Estimates from a network trained on simulations:

BaZrO3/Sr0.5Pb0.5HfO3 heterojunction (substrate: LaInO3(001)); an ML model of a dielectric-dependent hybrid+SOC (remark: this method failed a lab check); conduction band offset (Sr0.5Pb0.5HfO3 relative to BaZrO3): 0.15 eV
SnGe in R3m; ML-DFT-r2SCAN; formation energy: 0.02 eV/atom
hexagonal TlInS2(10-10)/monoclinic LaTaO4(100) junction; ML-r2SCAN+rVV10 with HSE06 band edges; valence band offset (TlInS2 relative to LaTaO4): 2.28 eV
C15H18N2O2 in P1; ML-DFT-HSE06; estimated band-gap energy: 4.38 eV
W5Mn4 in Fmmm; ML-DFT-r2SCAN; plasma frequency ωp: 3.02 eV
GaHg in P63/mmc; ML-DFT-r2SCAN; rigidity modulus: 9.0 GPa
cubic Co(100)/rhombohedral NdAlO3(01-12) Schottky contact, lattice match 3; ML-r2SCAN+rVV10 with HSE06 band edges (remark: this method failed a lab check; 4f levels left out); electron barrier height: 2.60 eV
Ge0.5B0.07Se0.43 glass; ML-r2SCAN+rVV10 (remark: a learned potential made the glass); energy of formation ΔEf: -0.08 eV/atom
Mo in Im-3m, dilute Rh solute; ML-DFT-r2SCAN; solution enthalpy referenced to the pure solute element: 0.60 eV
Zr6Cu2H3Cl3 in P-6c2; ML-DFT-r2SCAN; plasma frequency ωp: 1.94 eV
YAg2InS4 in Imma; ML-DFT-HSE06; estimated band-gap energy: 0.87 eV
Ge0.2Sb0.05Te0.12Se0.63 glass; ML-r2SCAN+D3 (remark: a learned potential made the glass); estimated Eg excluding tail states: 1.54 eV
Tl3Fe2Cl8 in P-1; ML-r2SCAN+U+rVV10; estimated band-gap energy: 0.04 eV
CuCrHfS4(110) surface in Imma, from the bulk band edges; ML-DFT-r2SCAN; ionization energy: 5.40 eV
La2Ni5Si4 in P-3m1; ML-DFT-r2SCAN; estimated band-gap energy: 0.00 eV
La2Sn5 contact to CdSe(000-1); ML-DFT-r2SCAN; interfacial energy per unit area (γ_int): -0.83 J m-2
VMnPd2 in P4/mmm; ML-DFT-r2SCAN; estimated band-gap energy: 0.00 eV
PbGeO3/La0.5Bi0.5GaO3 heterojunction (substrate: Ba0.5Pb0.5TiO3(001)); an ML model of a dielectric-dependent hybrid+SOC (remark: this method failed a lab check); conduction band offset (La0.5Bi0.5GaO3 relative to PbGeO3): 3.03 eV
BaIrSn in P63/mmc; ML-DFT-r2SCAN; estimated band-gap energy: 0.00 eV
Ra2YGaTe5 in Cmc21, Ra on Y's site; ML-DFT-HSE06 (remark: further charges may be stable); (−1/0) thermodynamic transition level above the valence band edge: 0.14 eV
zinc selenogallate in I-4, nickel atom occupying a selenium lattice site (Ni_Se), in the growth that favours it most; ML-r2SCAN with HSE06 band edges (remark: further charges may be stable); ΔHf (EF = E_VBM + Eg/2): 2.13 eV
ZrFePt2(112) surface in I4/mmm; ML-DFT-r2SCAN; E_vac − EF: 4.42 eV
monoclinic TaAs2(100)/tetragonal Ag2ZnSnS4(103) Schottky contact; ML-r2SCAN+rVV10 with HSE06 band edges (remark: this method failed a lab check); electron barrier height: 0.43 eV
La9Nb7AgO25 in R3m; ML-DFT-r2SCAN; compression modulus: 150 GPa
C16H12N2O8Zn in Fdd2; ML-r2SCAN+rVV10; rigidity modulus: 7.8 GPa
YThS3I in P4/nmm; ML-DFT-r2SCAN; rigidity modulus: 20.4 GPa
Os3Sr on amorphous ZrO2 with 2 O/nm² between them; ML-DFT-r2SCAN (remark: a learned potential made the glass; this method failed a lab check); effective metal work function: 3.60 eV
Ca4Al6WO16(110) surface in P42nm; ML-DFT-r2SCAN; surface energy γ: 1.42 J m-2
YAu4Sb in F-43m; ML-DFT-r2SCAN; compression modulus: 114 GPa
PtBr2 in Pnnm, neutral Br vacancy, Br-rich; ML-DFT-r2SCAN; E_f: 2.25 eV
monazite-structured LaPO4(010)–Mo(110) interface; ML-r2SCAN+rVV10 with HSE06 band edges; electron barrier height: 3.05 eV
TiFe on c-BN(110); ML-DFT-r2SCAN; interfacial energy per unit area (γ_int): 3.10 J m-2